Cd(0001) on MgO(110) (rock salt structure)
functional: ML-r²SCAN+rVV10 with HSE06 band edges
electron barrier: 2.96 eV

Al3Sc(111) bonded to Hf-terminated SrHfO3(010)
functional: ML-r²SCAN+rVV10 with HSE06 band edges
electron barrier: 1.88 eV

Cr(110) bonded to BaWO4(001)
functional: ML-r²SCAN+rVV10 with HSE06 band edges
electron barrier: 1.50 eV

Ni(001) bonded to Li3PO4(110)
functional: ML-r²SCAN+rVV10 with HSE06 band edges
electron barrier: 4.45 eV

Li(110) bonded to polar orthorhombic hafnia-type ZrO2(110)
functional: ML-r²SCAN+rVV10 with HSE06 band edges
electron barrier: 0.92 eV

Cd(0001) bonded to KCl(001)
functional: ML-r²SCAN+rVV10 with HSE06 band edges
electron barrier: 2.77 eV

Bi(0001) bonded to KTaO3(110)
functional: ML-r²SCAN+rVV10 with HSE06 band edges
electron barrier: -0.24 eV

Re(0001) on La-ended La2SiO5(010) (X1 oxyorthosilicate structure)
functional: ML-r²SCAN+rVV10 with HSE06 band edges
electron barrier: 2.30 eV